Task: estimate the ML-r2SCAN+rVV10, averaged at 300 K result for YAgThTe4 in P2/m.
Answer: ⟨mh*⟩ 0.6 m0

Q: What does ML-HSE06 give for a (2-1-12)-oriented surface of trigonal MgHgNiF6 (magnesium mercury nickel fluoride) in #163 (from the bulk band edges)?
A: The E_vac − E_VBM is 8.9 eV.

Q: What does ML-r²SCAN give for monoclinic K3VP2S2O6 in #15?
A: The static dielectric constant κ is 7.

Task: estimate the ML-r2SCAN+rVV10 result for CuZn (110)/N-terminated Ta2N (−12−11) (remark: this method failed a lab check).
Answer: interfacial cleavage energy 2.7 J m⁻²

Task: estimate the ML-r2SCAN with HSE06 band edges result for a WNi4 contact on ZnO (10-10) (remark: this method failed a lab check).
Answer: barrier height ΦBn 0.0 eV

Q: What does ML-r²SCAN give for rhombohedral intermetallic TaNb6V42Re7 in #148?
A: The plasma frequency is 3.2 eV.

Q: What does ML-HSE06 + spin-orbit coupling give for the interface of In0.125Al0.875P with In0.125Al0.875As0.4375P0.5625 (substrate: GaAs(001)) (remark: this method failed a lab check)?
A: The ΔEv (first layer relative to the second layer) is -0.2 eV.

Q: What does ML-r²SCAN give for AlNb/HfO2 (remark: a learned potential made the glass)?
A: The work per unit area to separate the interface without relaxation is 2.2 J m⁻².

Q: What does ML-r²SCAN give for triclinic intermetallic Ti2CrCo3Pt2 in #2?
A: The formation energy is -0.4 eV atom⁻¹.

Task: estimate the ML-r²SCAN result for a Ta5Sb4 contact on Si (110), with interfacial Er.
Answer: interfacial energy γ 0.5 J m⁻²

Task: estimate the ML-r2SCAN with HSE06's shift result for a-Si22.8La6.9Zr4.8O65.5 (remark: a learned potential made the glass; this method failed a lab check).
Answer: predicted Tauc gap 6.0 eV

Task: estimate the ML-HSE06 + spin-orbit coupling result for the interface of In0.6875Al0.3125As0.75P0.25 with In0.6875Al0.1875Ga0.125P (substrate: InP(001)) (remark: this method failed a lab check).
Answer: ΔEv (first layer relative to the second layer) 0.2 eV